Surrogate-model predictions

crystal  functional  remark  result
C2/m Ta2Te3(20-1) on Fm-3m HoN(100)  estimated r2SCAN+rVV10  this method failed a lab check: work of separation  work of interfacial separation 0.52 J/m^2
ThO2 (111) with a Zr (0001) overlayer  estimated r2SCAN+rVV10  this method failed a lab check: a work of adhesion's change between two substrates  work of separation (WoS) 1.66 J/m^2